Q: What does an ML model of a dielectric-dependent hybrid with spin–orbit coupling give for BaZr0.75Ti0.25O3/PbSnO3 on SrHfO3(001) (remark: this method failed a lab check)?
A: The barrier height for electrons going from the first layer to the second layer is -0.63 eV.

Q: What does an ML model of a dielectric-dependent hybrid with spin–orbit coupling give for β-(AlxGa1−x)2O3 (x = 0.375)/β-Al1.5In0.25Ga0.25O3, (−201) orientation, at the in-plane lattice constant of β-AlIn0.25Ga0.75O3 (remark: this method failed a lab check)?
A: The barrier height for electrons going from the first layer to the second layer is 0.44 eV.

Q: What does an ML model of a dielectric-dependent hybrid with spin–orbit coupling give for β-Al0.75In0.5Ga0.75O3/β-(AlxGa1−x)2O3 (x = 0.25), (−201) orientation, at the in-plane lattice constant of β-Al1.5In0.5O3 (remark: this method failed a lab check)?
A: The barrier height for electrons going from the first layer to the second layer is 0.09 eV.

Task: estimate the ML model of a dielectric-dependent hybrid with spin–orbit coupling result for Sr0.5Pb0.5TiO3/SrTiO3 on Ba0.5Sr0.5TiO3(001) (remark: this method failed a lab check).
Answer: barrier height for electrons going from the first layer to the second layer 0.05 eV

Task: estimate the ML model of a dielectric-dependent hybrid with spin–orbit coupling result for lanthanum aluminate/Ba0.5Ca0.5Hf0.75Ti0.25O3, (001) orientation, at the in-plane lattice constant of Sr0.5Pb0.5Hf0.5Sn0.5O3 (remark: this method failed a lab check).
Answer: barrier height for electrons going from the first layer to the second layer -0.83 eV

Q: What does an ML model of a dielectric-dependent hybrid with spin–orbit coupling give for Ca0.5Pb0.5GeO3/Sr0.5Pb0.5SnO3 on SrTiO3(001) (remark: this method failed a lab check)?
A: The barrier height for electrons going from the first layer to the second layer is 1.59 eV.

Task: estimate the ML model of a dielectric-dependent hybrid with spin–orbit coupling result for sodium niobate/calcium stannate, (001) orientation, at the in-plane lattice constant of SrTiO3 (remark: this method failed a lab check).
Answer: barrier height for electrons going from the first layer to the second layer 1.10 eV

Q: What does an ML model of a dielectric-dependent hybrid with spin–orbit coupling give for potassium tantalate/Ba0.5Pb0.5Zr0.75Hf0.25O3, (001) orientation, at the in-plane lattice constant of BaSnO3 (remark: this method failed a lab check)?
A: The barrier height for electrons going from the first layer to the second layer is 1.24 eV.

Task: estimate the ML model of a dielectric-dependent hybrid with spin–orbit coupling result for SrSnxTi1−xO3 (x = 0.75)/Ca0.5Pb0.5Zr0.5Hf0.5O3, (001) orientation, at the in-plane lattice constant of BaSnO3 (remark: this method failed a lab check).
Answer: barrier height for electrons going from the first layer to the second layer 0.96 eV

Q: What does an ML model of a dielectric-dependent hybrid with spin–orbit coupling give for KxAg1−xNbO3 (x = 0.5)/Sr0.5Pb0.5Zr0.5Hf0.5O3, (001) orientation, at the in-plane lattice constant of LaScO3 (remark: this method failed a lab check)?
A: The barrier height for electrons going from the first layer to the second layer is 2.02 eV.

Task: estimate the ML model of a dielectric-dependent hybrid with spin–orbit coupling result for β-(InxGa1−x)2O3 (x = 0.25)/β-(AlxGa1−x)2O3 (x = 0.25), (010) orientation, at the in-plane lattice constant of β-Al0.25Ga1.75O3 (remark: this method failed a lab check).
Answer: barrier height for electrons going from the first layer to the second layer 1.02 eV

Task: estimate the ML model of a dielectric-dependent hybrid with spin–orbit coupling result for CaHfO3/PbZr0.25Ge0.75O3 on La0.5Y0.5Al0.25Lu0.75O3(001) (remark: this method failed a lab check).
Answer: barrier height for electrons going from the first layer to the second layer -2.51 eV

Task: estimate the ML model of a dielectric-dependent hybrid with spin–orbit coupling result for β-Ga2O3/β-Al1.25In0.5Ga0.25O3, (−201) orientation, at the in-plane lattice constant of β-Lu2O3 (remark: this method failed a lab check).
Answer: barrier height for electrons going from the first layer to the second layer 0.72 eV

Q: What does an ML model of a dielectric-dependent hybrid with spin–orbit coupling give for β-Al1.25In0.5Ga0.25O3/β-AlInxGa1−xO3 (x = 0.25), (010) orientation, at the in-plane lattice constant of β-Al0.5Ga1.5O3 (remark: this method failed a lab check)?
A: The barrier height for electrons going from the first layer to the second layer is 0.26 eV.

Q: What does an ML model of a dielectric-dependent hybrid with spin–orbit coupling give for bismuth scandate/NaxAg1−xTaO3 (x = 0.5), (001) orientation, at the in-plane lattice constant of Ba0.5Sr0.5ZrO3 (remark: this method failed a lab check)?
A: The barrier height for electrons going from the first layer to the second layer is -0.13 eV.

Task: estimate the ML model of a dielectric-dependent hybrid with spin–orbit coupling result for LaxY1−xScO3 (x = 0.5)/strontium zirconate, (001) orientation, at the in-plane lattice constant of GdScO3 (remark: this method failed a lab check).
Answer: barrier height for electrons going from the first layer to the second layer -1.02 eV

Q: What does an ML model of a dielectric-dependent hybrid with spin–orbit coupling give for β-AlGaO3/β-Ga2O3 on β-Sc1.5In0.25Ga0.25O3(001) (remark: this method failed a lab check)?
A: The barrier height for electrons going from the first layer to the second layer is -0.93 eV.

Q: What does an ML model of a dielectric-dependent hybrid with spin–orbit coupling give for PbHfxSn1−xO3 (x = 0.75)/LaScxLu1−xO3 (x = 0.5), (001) orientation, at the in-plane lattice constant of BaZr0.75Sn0.25O3 (remark: this method failed a lab check)?
A: The barrier height for electrons going from the first layer to the second layer is 2.49 eV.

Task: estimate the ML model of a dielectric-dependent hybrid with spin–orbit coupling result for BaxCa1−xHfO3 (x = 0.5)/lead metastannate, (001) orientation, at the in-plane lattice constant of LaScO3 (remark: this method failed a lab check).
Answer: barrier height for electrons going from the first layer to the second layer -2.05 eV

Q: What does an ML model of a dielectric-dependent hybrid with spin–orbit coupling give for BaSnxTi1−xO3 (x = 0.25)/KTaxSb1−xO3 (x = 0.75), (001) orientation, at the in-plane lattice constant of La0.5Y0.5ScO3 (remark: this method failed a lab check)?
A: The barrier height for electrons going from the first layer to the second layer is 0.28 eV.

Q: What does an ML model of a dielectric-dependent hybrid with spin–orbit coupling give for β-Al0.25In0.5Ga1.25O3/β-(AlxGa1−x)2O3 (x = 0.125), (−201) orientation, at the in-plane lattice constant of β-Al0.75Ga1.25O3 (remark: this method failed a lab check)?
A: The barrier height for electrons going from the first layer to the second layer is 0.32 eV.

Q: What does an ML model of a dielectric-dependent hybrid with spin–orbit coupling give for YGaxSc1−xO3 (x = 0.75)/LaAlxGa1−xO3 (x = 0.75), (001) orientation, at the in-plane lattice constant of YGa0.75Sc0.25O3 (remark: this method failed a lab check)?
A: The barrier height for electrons going from the first layer to the second layer is -0.69 eV.

Task: estimate the ML model of a dielectric-dependent hybrid with spin–orbit coupling result for β-(AlxIn1−x)2O3 (x = 0.75)/β-ScYO3, (−201) orientation, at the in-plane lattice constant of β-Al0.25Ga1.75O3 (remark: this method failed a lab check).
Answer: barrier height for electrons going from the first layer to the second layer 1.05 eV

Q: What does an ML model of a dielectric-dependent hybrid with spin–orbit coupling give for β-AlGaO3/β-(InxGa1−x)2O3 (x = 0.125), (001) orientation, at the in-plane lattice constant of β-Al0.25Ga1.75O3 (remark: this method failed a lab check)?
A: The barrier height for electrons going from the first layer to the second layer is -1.11 eV.

Q: What does an ML model of a dielectric-dependent hybrid with spin–orbit coupling give for β-Al1.5In0.5O3/β-Al0.25In0.25Ga1.5O3 on β-Ga2O3(001) (remark: this method failed a lab check)?
A: The barrier height for electrons going from the first layer to the second layer is -0.77 eV.

Q: What does an ML model of a dielectric-dependent hybrid with spin–orbit coupling give for β-Al0.5Ga1.5O3/β-Al0.25In0.25Ga1.5O3 on β-Al0.75In0.25GaO3(−201) (remark: this method failed a lab check)?
A: The barrier height for electrons going from the first layer to the second layer is -0.21 eV.

Task: estimate the ML model of a dielectric-dependent hybrid with spin–orbit coupling result for SrZr0.75Sn0.25O3/BaZrO3 on SrSnO3(001) (remark: this method failed a lab check).
Answer: barrier height for electrons going from the first layer to the second layer -0.94 eV

Task: estimate the ML model of a dielectric-dependent hybrid with spin–orbit coupling result for Ba0.5Ca0.5Hf0.25Ti0.75O3/CaSnO3 on KTaO3(001) (remark: this method failed a lab check).
Answer: barrier height for electrons going from the first layer to the second layer 0.49 eV

Task: estimate the ML model of a dielectric-dependent hybrid with spin–orbit coupling result for LaAlxIn1−xO3 (x = 0.5)/KxNa1−xTaO3 (x = 0.5), (001) orientation, at the in-plane lattice constant of SrTiO3 (remark: this method failed a lab check).
Answer: barrier height for electrons going from the first layer to the second layer -2.58 eV

Task: estimate the ML model of a dielectric-dependent hybrid with spin–orbit coupling result for KxNa1−xNbO3 (x = 0.5)/lanthanum scandate, (001) orientation, at the in-plane lattice constant of LaScO3 (remark: this method failed a lab check).
Answer: barrier height for electrons going from the first layer to the second layer 3.09 eV

Q: What does an ML model of a dielectric-dependent hybrid with spin–orbit coupling give for strontium titanate/PbSnxTi1−xO3 (x = 0.5), (001) orientation, at the in-plane lattice constant of KTaO3 (remark: this method failed a lab check)?
A: The barrier height for electrons going from the first layer to the second layer is 0.38 eV.

Q: What does an ML model of a dielectric-dependent hybrid with spin–orbit coupling give for β-Ga2O3/β-AlGaO3 on β-Al1.25In0.5Ga0.25O3(010) (remark: this method failed a lab check)?
A: The barrier height for electrons going from the first layer to the second layer is 1.07 eV.